ML-DFT-HSE06 predicts that orthorhombic As4 Ce2 U1 (space group Pbam) has a predicted band gap of 0.0 eV.

ML-r2SCAN with HSE06's shift predicts that glassy 84.4SiO₂–9.8Sc₂O₃–5.8B₂O₃ (mol%) (remark: a learned potential made the glass; this method failed a lab check) has a predicted optical band gap (Tauc) of 6.4 eV.

ML-DFT-r2SCAN gives orthorhombic Cu1 Hf1 Li1 O1 Se2 (space group Cmcm) a hole effective mass of 0.5 mₑ.

ML-DFT-r2SCAN gives amorphous SiO2/HfO2 with an oxide layer of 75% Sc and 25% Nb (remark: a learned potential made the glass; this method failed a lab check; the HfO2 is largely crystalline) a ΔVth of -0.10 V.

ML-DFT-r2SCAN gives Mg in Pt at 700 K an intergranular segregation free energy of 0.0 eV.

ML-r2SCAN+rVV10 with HSE06 band edges predicts that the SnO(001) (litharge structure)–Ir(001) interface has an electron barrier height of 0.1 eV.

ML-DFT-HSE06 predicts that Na2GdYO4 (space group I-4m2) has a predicted band gap of 5.5 eV.

ML-r2SCAN+U gives KBa2PuO6 (space group R3) an E_f of -2.7 eV per atom.

an ML model of a learned potential gives amorphous Al41Si33Mg26 oxide a volumetric mass density of 2.7 g/cm^3.

ML-r2SCAN+rVV10 predicts that the (02-21) surface of B3Se8 (space group R-3) has a surface energy of 0.2 J m⁻².

ML-DFT-HSE06 gives trigonal O6 Sb1 Y1 Zr1 (space group P312) a predicted band gap of 5.2 eV.

ML-DFT-r2SCAN predicts that the (111) surface plane of orthorhombic B2 Ni1 Ta1 (space group Cmcm) has a WF of 4.6 eV.